| Crystal | Functional | Result |
|---|---|---|
| tetragonal InGaAs₂(112) [zincblende (110)]/hexagonal ZnO(101̄0) heterostructure | ML-r²SCAN+rVV10 with HSE06 band edges | ΔEv (InGaAs₂ relative to ZnO) 2.13 eV |
| C2/m HgCdO2(11-1) on P63mc MgTe(11-20) | ML-r²SCAN+rVV10 with HSE06 band edges | ΔEv (HgCdO₂ relative to MgTe) -1.02 eV |
| tetragonal ZrO₂(001)/orthorhombic Rb₂S₅(001) heterostructure | ML-r²SCAN+rVV10 with HSE06 band edges | ΔEv (ZrO₂ relative to Rb₂S₅) -2.50 eV |
| R-3m RbLaO2(10-14) on P4/mbm KAlF4(001) | ML-r²SCAN+rVV10 with HSE06 band edges | ΔEv (RbLaO₂ relative to KAlF₄) 4.21 eV |
| trigonal MgBr₂(0001)/orthorhombic ZnCl₂(010) heterostructure | ML-r²SCAN+rVV10 with HSE06 band edges | ΔEv (MgBr₂ relative to ZnCl₂) 1.04 eV |
| Fm-3m Xe(110) on P63/mmc MoSe2(0001) | ML-r²SCAN+rVV10 with HSE06 band edges | ΔEv (Xe relative to MoSe₂) -2.74 eV |
| InSe(0001) (P6₃/mmc)/orthorhombic Zn₂SnO₄(001) [spinel (100)] heterostructure | ML-r²SCAN+rVV10 with HSE06 band edges | ΔEv (InSe relative to Zn₂SnO₄) 0.57 eV |
| Fm-3m Rb2PtCl6(100) on R-3m Bi2Se3(0001) | ML-r²SCAN+rVV10 with HSE06 band edges | ΔEv (Rb₂PtCl₆ relative to Bi₂Se₃) -0.78 eV |